Approximate values: calculated results with some random noise added.

According to approximate HSE, the E$_{mig}$ for 3D diffusion for diffusion of the F$_{\mathrm{O}}$-Vac$_{\mathrm{O}}$ complex in magnesium oxide (MgO) (+1 charge state) (remark: At the highest saddle the closed shell isn't the lowest electronic state) equals about 4.5 eV.
Property: ΔE$_{v}$ (first layer relative to the second layer); system: the junction between In$_{0.375}$Ga$_{0.625}$As$_{0.5625}$Sb$_{0.4375}$ and InAs, (001) orientation, at the in-plane lattice constant of InAs; approximate HSE06+SOC value: about 0.4 eV.
The predicted metastable (2-/3-) defect level above the top of the valence band for Ge on the La site (GeLa) in A-type lanthanum oxide, using approximate HSE, is 4.37 eV.
For Ti$_{\mathrm{i}}$ migration in beryllium oxide (BeO) (#186, wurtzite, +2 charge state, unpaired electrons: 2), we find the approximate HSE E$_{m}$ in the (0 0 1) plane to be 0.83 eV.
For the ΔΦ$_{Bn}$ for B for Si in the film (site 4, with 3 Ti, 1 Ge and 2 Si as neighbours) at a contact of amorphous Ti0.50(Si,Ge)0.50 on Si0.5Ge0.5, wide sample 9, the approximate r2SCAN (VASP, relaxed, k points: 3) value is 0.1 eV.
With exchange and correlation described by approximate r²SCAN, the dopant energy at the interface relative to that in bulk AlN for Sb in place of N at the interface of AlN on GaN(0001) (2.85×10¹⁴ per cm²) is about -2.08 eV.
The entry for Sr in Ti at 850 K records the approximate r²SCAN grain boundary segregation energy for the lowest-energy site as about -0.57 eV.
Note on P in a void of the film (site 2, with 3 Zr and 3 Si as neighbours) at a contact of amorphous Zr0.50Si0.50 on Si, sample 2: ΔΦ$_{Bn}$ with approximate HSE06+SOC is 0.09 eV.
